Surrogate-model predictions

The Fe_Ga–Cl_As complex in zinc-blende GaAs was studied in ML-predicted HSE06 hybrid DFT, where its pair binding energy (positive = bound) for neutral pair from neutral constituents equals 1.41 eV.

Within ML-predicted HSE06 hybrid DFT, the O_i–O_Al complex in theta-Al2O3 is found to have a pair binding energy (positive = bound) for EF at the CBM of -0.39 eV.

A vanadium interstitial defect complexed with a H interstitial defect in beta-Ga2O3 in C2/m was studied in ML-predicted HSE06 hybrid DFT, where its pair binding energy (positive = bound) for (H_i–vanadium_i)^{4+} from H_i^{+} + vanadium_i^{3+} equals -0.85 eV.

Within ML-estimated HSE06 hybrid DFT, the F_i–S_N complex in BN in F-43m is found to have a pair binding energy (positive = bound) for (S_N–F_i)^{0} from S_N^{+} + F_i^{-} of 1.1 eV.

Within ML-HSE06 hybrid DFT, the Si_O–Li_Zr complex in ordered Hf0.5Zr0.5O2 in Pc (ordered alloy phase) is found to have a pair binding energy (positive = bound) for (Li_Zr–Si_O)^{+} from Li_Zr^{3-} + Si_O^{4+} of 4.39 eV.

Within ML-estimated HSE06 hybrid DFT, Mg on Si's site next to P on Si's site in Si2N2O in Cmc21 is found to have a pair binding energy (positive = bound) for (Mg_Si–P_Si)^{0} from Mg_Si^{-} + P_Si^{+} of 1.38 eV.

Within ML-HSE06 hybrid DFT, the Cu_i–F_N complex in wurtzite GaN is found to have a pair binding energy (positive = bound) for (F_N–Cu_i)^{+} from F_N^{0} + Cu_i^{+} of 1.27 eV.

Mg on Hf's site next to interstitial F in HfO2 in Pca21 was studied in ML-predicted HSE06 hybrid DFT, where its pair binding energy (positive = bound) for (Mg_Hf–F_i)^{-} from Mg_Hf^{-} + F_i^{0} equals 1.43 eV.

Within estimated HSE06 hybrid DFT, the Y_In–Se_O complex in bixbyite In2O3 in Ia-3 is found to have a pair binding energy (positive = bound) for (Se_O–Y_In)^{4+} from Se_O^{4+} + Y_In^{0} of 0.13 eV.

The Si_Zn–P_Te complex in cubic ZnTe was studied in estimated HSE06 hybrid DFT, where its pair binding energy (positive = bound) for (P_Te–Si_Zn)^{-} from P_Te^{-} + Si_Zn^{0} equals 0.4 eV.

The Ga_C–As_Si complex in 4H-SiC was studied in ML-estimated HSE06 hybrid DFT, where its pair binding energy (positive = bound) for EF at the VBM equals 0 eV.

The F_i–Mg_Mo complex in 2H-MoS2 in P6_3/mmc was studied in ML-predicted HSE06 hybrid DFT, where its pair binding energy (positive = bound) for (Mg_Mo–F_i)^{0} from Mg_Mo^{0} + F_i^{-} + h⁺ equals 1.04 eV.

The Na_i–Mg_Si complex in alpha-quartz SiO2 in P3_221 was studied in ML-estimated HSE06 hybrid DFT, where its pair binding energy (positive = bound) for neutral pair from neutral constituents equals 6.93 eV.

The Ti_Ga–I_As complex in CuAu-type In0.5Ga0.5As (ordered alloy phase) was studied in ML-predicted HSE06 hybrid DFT, where its pair binding energy (positive = bound) for EF at the VBM equals -0.65 eV.

The Cl_i–Al_W complex in 2H-WSe2 was studied in ML-estimated HSE06 hybrid DFT, where its pair binding energy (positive = bound) for EF at the CBM equals 1.39 eV.

Within surrogate HSE06 hybrid DFT, the In_Zn–C_Zn complex in wurtzite ZnO is found to have a pair binding energy (positive = bound) for (C_Zn–In_Zn)^{3+} from C_Zn^{2+} + In_Zn^{+} of -0.6 eV.